Machine-learning estimates, not calculations

| crystal | symmetry | case | method | remark | result |
|---|---|---|---|---|---|
| tetragonal SrTiO3 | I4/mcm | F_O-Hf_Sr complex | surrogate HSE06 | - | complex binding energy for total charge +3 -0.08 eV |
| 3C-GaP | - | 1NN complex of substitutional Hf on the Ga site with the C interstitial | ML-predicted HSE06 | - | binding energy (positive if they attract) (Hf_Ga(+1) + C_i(-1) → Hf_Ga–C_i(0)) 0.96 eV |
| zinc-blende InP | - | interstitial Cd atoms in charge state +2 | estimated r2SCAN | - | hopping barrier for long-range diffusion 0.81 eV |
| HfO2 | P21/c | vanadium migration by the interstitial mechanism, monoclinic, charge +2 | estimated r2SCAN | - | migration barrier 2.97 eV |
| β-Ga2O3 | C2/m | nearest-neighbour pair of O at an interstitial site and an extra Ga atom between lattice sites | estimated HSE06 | - | binding energy (positive if they attract) (Ga_i(+3) + O_i(0) → Ga_i–O_i(+3)) 0.46 eV |
| beta-Si3N4 | - | complex of Be in place of one Si atom and Si on the N site | surrogate HSE06 | shallow levels aren't counted | transition level above valence band (-1/-3) 4.55 eV |
| wurtzite AlN | - | complex of a Mo_Al substitution and a N atom occupying an Al site | ML-estimated HSE06 | shallow levels aren't counted | -2/-3 level relative to the VBM 4.62 eV |
| HfZrO4 | Pc | F_O-Na_i pair, an ordered alloy | estimated HSE06 | - | binding energy of the -2 complex 0.78 eV |